Surrogate-model predictions for possibly hypothetical materials (not simulated directly).

## trigonal Nb3SeBr7 [No. 156]
ML-r²SCAN+rVV10 results
volume: 26 Å³/atom

## (101)-oriented tetragonal BiNaCl4 surface [No. 123], from the bulk band edges
ML-HSE06 hybrid DFT results
electron affinity: 4.0 eV

## monoclinic ordered FeBiTe2.625S0.375 [No. 11]
ML-r2SCAN meta-GGA results
estimated least direct gap with spin-orbit coupling: 0.3 eV

## Al0.51In0.39Sn0.1O1.55 glass
ML-r²SCAN+rVV10 results
remark: a learned potential made the glass
mean bond length: 1.98 Å

## orthorhombic WZnSr2N4 [No. 31]
ML-r2SCAN meta-GGA results
strongest infrared line's intensity: 2113 km/mol

## CdRh2O4 [Pmmn]
ML-r²SCAN shifted to the HSE06 gap results
Abbe number: 11

## orthorhombic BiLiS2 [No. 62]
ML-r2SCAN meta-GGA results
electron mass (along c): 1.2 m_e

## triclinic ZrAgF6 [No. 2]
ML-r²SCAN shifted to the HSE06 gap results
Abbe number: 18

## cubic AlOs2Nb [No. 225]
ML-r2SCAN meta-GGA results
volume: 15 Å³/atom

## tetragonal Cr2VLaC3 [No. 129]
ML-r2SCAN meta-GGA results
resistivity times mean free path along worst axis: 56 ×10⁻¹⁶ Ω m²

## (100)-oriented triclinic Mo2La2O9 surface [No. 2], from the bulk band edges
ML-r2SCAN meta-GGA results
electron affinity: 3.8 eV

## TbSc3Ga5Ir [Amm2]
ML-r2SCAN meta-GGA results
remark: 4f moments left out
largest atomic moment: 0.12 μB